Machine-learning estimates, not calculations

When one O atom in place of a host C atom directly beside substitutional Ti on the C site in 4H-SiC is calculated with surrogate HSE06, the reaction energy gain for O_C(+1) + Ti_C(0) → O_C–Ti_C(+1) is 0.98 eV.

We ran surrogate HSE06 on the As_Hf substitutional defect directly beside the C_O substitutional defect in ferroelectric orthorhombic HfO2 and found that its binding energy (attraction positive) for As_Hf(+1) + C_O(-2) → As_Hf–C_O(-1) is 2.48 eV.

We ran ML-HSE06 on the Li_Al-Si_Al complex in α-Al2O3 and found that its binding energy (positive if they attract) (Li_Al(-1) + Si_Al(+1) → Li_Al–Si_Al(0)) is 0.79 eV.

When the Hf-on-Ga substitution and substitutional Fe on the Ga site on neighbouring sites in hexagonal GaN is calculated with ML-HSE06, the binding energy with the Fermi level at the conduction band's bottom is 0.7 eV.

When As on the O sublattice paired with the Sn-on-Ga substitution at nearest-neighbour distance in β-Ga2O3 (C2/m) is calculated with ML-HSE06, the binding energy with the Fermi level at mid-gap is -0.22 eV.